Rough figures, taken from calculations and perturbed at random

With approximate r²SCAN, we obtain for migration of the Be interstitial in gallium antimonide (charge state +2) (remark: r2SCAN's barrier changed by +0.40 eV from the smaller supercell to the larger, so it may not be converged in the cell's size) a three-dimensional migration energy of 0.32 eV.
Calculations on Mo migration by the vacancy mechanism in Ir in Fm-3m (fcc, on Ir's site, paired with a vacancy of Ir) with approximate r²SCAN yield a three-dimensional migration energy of 3.08 eV.
Calculations on migration of the Ca interstitial in β-gallium(III) oxide in #12 (charge state +2) with approximate r²SCAN yield an Em along [0 1 0] of 0.77 eV.
Calculations on migration of the Zn interstitial in rutile titania in #136 (charge state +2) with approximate r²SCAN yield an Em along [0 0 1] of 0.52 eV.
Calculations on migration of the vanadium interstitial in θ-aluminum oxide in #12 (charge state +2, unpaired electrons: 3) with approximate r²SCAN (remark: r2SCAN's barrier changed by +0.36 eV from the smaller supercell to the larger, so it may not be converged in the cell's size; By the program's test, r2SCAN's top is a crossing of two electronic states, and not a smooth saddle) yield an Em along [0 1 0] of 1.1 eV.
With approximate r²SCAN, we obtain for migration of the Mo interstitial in hexagonal boron nitride in #194 (charge state +2, unpaired electrons: 2) an energy barrier for migration within the (0 0 1) plane of 1.87 eV.
Calculations on migration of the Ge interstitial in magnesia (charge state 0) with approximate r²SCAN yield an energy barrier for migration within the (1 1 1) plane of 0.47 eV.
Calculations on migration of the Ta interstitial in 3C-silicon carbide in #216 (charge state +1) with approximate HSE06 (remark: r2SCAN's barrier changed by -0.30 eV from the smaller supercell to the larger, so it may not be converged in the cell's size; In r2SCAN, at the lowest form, the triplet lies only +0.33 eV from the closed shell before it relaxes, and it has a path only in the smaller cell) yield a three-dimensional migration energy of 1.01 eV.